Formula  Symmetry  Case  Method  Remark  Result
In0.125Ga0.875As0.6875P0.3125/In0.25Al0.25Ga0.5As0.9375Sb0.0625 heterostructure, coherently strained to (001)-oriented GaAs  -  -  ML-HSE06 + SOC  this method failed a lab check  conduction band discontinuity ΔEc (positive if higher in In0.25Al0.25Ga0.5As0.9375Sb0.0625) -0.01 eV
(11-1) monoclinic O8RbSbTa2 surface  P2/c  from the bulk band edges  ML-DFT-r2SCAN  -  IP 7.51 eV
tetragonal Bi2SnY2  P4/mbm  -  ML-DFT-r2SCAN  -  G-modulus 21.7 GPa
CoSi2(111) contact to 1L ZrS2  -  -  ML-r²SCAN+rVV10  -  work per unit area to rigidly separate the interface 0.63 J/m²
non-crystalline Ta2O5–La2O3–Al2O3 (52 mol% Ta2O5, 35 mol% La2O3, 13 mol% Al2O3)  -  -  ML-r²SCAN with HSE06's shift  a learned potential made the glass; this method failed a lab check  estimated Tauc-plot optical bandgap 5.02 eV
hexagonal AlN3Ti2V2  P6_3/mmc  -  ML-PBEsol + SOC  -  bulk resistivity at room temperature 79 μΩ cm
orthorhombic CrMnMoO6  P2_12_12  -  ML-r²SCAN+U+rVV10  without LO-TO splitting  highest phonon wavenumber at q = 0 (without LO–TO splitting) 854 cm⁻¹
Zn0.3125Cd0.6875Se/InP0.75Sb0.25 on In0.375Al0.625As(001)  -  -  ML-HSE06 + SOC  this method failed a lab check  conduction band discontinuity ΔEc (positive if higher in InP0.75Sb0.25) 0.12 eV
Sc4MgLi5  P4/mmm  Mg and Sc on each other's sites, charge: 0  ML-DFT-r2SCAN  -  antisite pair formation energy (nearby sites) 0.13 eV
orthorhombic Ge2Nb2Sc3Si  Cmcm  -  ML-DFT-r2SCAN  -  formation energy -0.75 eV/atom
Mo(110) on Si3N4(10−10) (α-silicon nitride structure)  -  -  ML-r²SCAN+rVV10 with HSE06 band edges  -  ΦBn 3.63 eV
hexagonal close-packed osmium  -  isolated Ga solute atom  ML-DFT-r2SCAN  -  ΔH_sol (elemental solute reference) 0.92 eV
Pd(001) on top of Li2O(110)  -  -  ML-r²SCAN+rVV10 with HSE06 band edges  -  ΦBn 4.05 eV
monoclinic AuGaI8K2O24  Cc  -  ML-DFT-r2SCAN  -  electron band mass 8.1 m0
(013) orthorhombic K12O8PdZn surface  Amm2  -  ML-r²SCAN+rVV10  -  surface energy per unit area 0.45 J/m²
tetragonal O6SiTi2  I-4  Al on the Ti site  ML-DFT-HSE06  further charges may be stable  acceptor ionization energy (0/-1) 1.26 eV